Surrogate-model predictions

crystal  space group  system  functional  remark  result
monoclinic HfO2  -  Co–In defect pair (Co_i–In_Hf)  estimated DFT-HSE06  -  binding energy (positive if they attract) (In_Hf(-1) + Co_i(0) → In_Hf–Co_i(-1)) 0.29 eV
C  Fd-3m  Ge on C's site next to interstitial Mn  ML-estimated DFT-HSE06  shallow levels aren't counted  transition level above valence band (+1/0) 3.91 eV
ZrSiO4  I41/amd  Nb on Si's site next to Y on Si's site  estimated DFT-HSE06  shallow levels aren't counted  transition level above valence band (0/-1) 4.91 eV
bulk 2H-WS2  P63/mmc, no. 194  interstitial Sb (Sb_i) diffusion, q=+1  estimated DFT-HSE06  -  migration barrier 1.03 eV
ZnO  -  Mn–Fe defect pair (Mn_i–Fe_Zn)  ML-DFT-HSE06  shallow levels aren't counted  transition level below conduction band (+3/+2) 1.67 eV
cubic Sc2O3  Ia-3  S on O's site next to Se on O's site  surrogate DFT-HSE06  -  binding energy (positive if they attract) (S_O(-1) + Se_O(0) → S_O–Se_O(-1)) 0.41 eV
m-ZrO2  -  W–N defect pair (WZr–NO)  surrogate DFT-HSE06  shallow levels aren't counted  transition level above valence band (+1/0) 3.46 eV
A-type La2O3  -  C–As defect pair (CLa–AsO)  surrogate DFT-HSE06  -  binding energy (positive if they attract) (As_O(+7) + C_La(+1) → As_O–C_La(+8)) 1.76 eV
Si  -  Na–N defect pair (Na_i–N_Si)  ML-DFT-HSE06  -  binding energy (positive if they attract) (N_Si(-1) + Na_i(+1) → N_Si–Na_i(0)) 1.16 eV
LiTaO3  R3c  Fe migration by the interstitial mechanism, rhombohedral, charge +3  ML-DFT-r2SCAN  -  migration barrier 2.24 eV
WSe2  P63/mmc  Bi migration by the interstitial mechanism, bulk 2H, charge +1  ML-estimated DFT-r2SCAN  -  migration barrier 1.36 eV
4H-SiC  P63mc, no. 186  interstitial N (N_i) diffusion, q=+1  estimated DFT-r2SCAN  -  migration barrier 2.1 eV